Machine-learning estimates.

Ti5RhGa6 [Immm]; ML-r2SCAN meta-GGA; estimated band gap 0.00 eV
CaAg4Zn2Nb [P4/mmm]; ML-r2SCAN meta-GGA; plasma frequency 4.31 eV
Mg5Ni3O8 [R-3m]; ML-r2SCAN+U and HSE06; electronic permittivity 3.57
In [Im-3m], isolated Ru impurity; ML-r2SCAN meta-GGA; heat of solution from its element 1.06 eV